| compound | space group | case | functional | remark | result |
|---|---|---|---|---|---|
| Mn<sub>3</sub>Al<sub>2</sub>Ge<sub>3</sub>O<sub>12</sub> garnet | - | neutral V<sub>O</sub> center, O-rich limit | ML-r2SCAN+U | - | formation energy 4.3 eV |
| LiHf<sub>2</sub>N<sub>3</sub> | Immm | - | ML-r²SCAN | - | mean electron effective mass 0.3 m_e |
| In<sub>3</sub>S<sub>4</sub> bilayer | - | - | ML-r2SCAN+rVV10 | this method failed a lab check | work of separation 0.34 J/m² |
| Al<sub>4</sub>C<sub>2</sub>SeS | I-4 | - | ML-r2SCAN+rVV10 | - | mean electron effective mass 0.3 m_e |
| Cl dissolved in Al at 400 K | - | - | ML-r²SCAN | - | free energy of segregation to grain boundaries -1.4 eV |
| MoC | P-6m2 | - | ML-r2SCAN, quasi-harmonic to first order | - | mean linear thermal expansion at 300 K by r2SCAN 4 10⁻⁶/K |
| β-Al<sub>0.75</sub>In<sub>0.5</sub>Ga<sub>0.75</sub>O<sub>3</sub>/β-(Al<sub>0.125</sub>Ga<sub>0.875</sub>)<sub>2</sub>O<sub>3</sub> heterostructure on β-AlGaO<sub>3</sub>(−201) | - | - | an ML model of a dielectric-dependent hybrid + spin-orbit coupling | this method failed a lab check | hole barrier from the first layer into the second 0.4 eV |
| As(01-12)/monolayer SnS<sub>2</sub> junction | - | - | ML-r2SCAN+rVV10 with HSE06 band edges | this method failed a lab check | electron barrier 0.2 eV |